amorphous As73Mg27 oxide by an ML model of a learned potential => density 3.5 g/cm³
amorphous Si$_{0.83}$La$_{0.17}$O$_{1.59}$N$_{0.217}$ by an ML model of a learned potential => density 3.1 g/cm³
amorphous Bi$_{15}$Ge$_{28}$As$_{57}$ by an ML model of a learned potential => density 5.1 g/cm³
amorphous Si$_4$As$_{10}$Sb$_{16}$S$_{70}$ by an ML model of a learned potential => density 3.1 g/cm³
amorphous Ge23Ga14As53Se10 by an ML model of a learned potential => density 4.8 g/cm³
amorphous Si70Sc18La12 oxide by an ML model of a learned potential => density 3.0 g/cm³
amorphous Si$_{0.62}$Ta$_{0.38}$O$_{1.409}$N$_{0.521}$ by an ML model of a learned potential => density 4.5 g/cm³
amorphous 70Al$_2$O$_3$·17Y$_2$O$_3$·13Ta$_2$O$_5$ by an ML model of a learned potential => density 4.3 g/cm³
amorphous Si$_{0.87}$Al$_{0.13}$O$_{1.178}$N$_{0.505}$ by an ML model of a learned potential => density 2.6 g/cm³
amorphous 37Y$_2$O$_3$·46.6SrO·16.4GeO$_2$ by an ML model of a learned potential => density 4.6 g/cm³
amorphous Ge$_{20}$Sb$_6$Se$_{74}$ by an ML model of a learned potential => density 4.1 g/cm³
amorphous Ge$_{36}$Si$_{16}$As$_7$S$_{41}$ by an ML model of a learned potential => density 3.1 g/cm³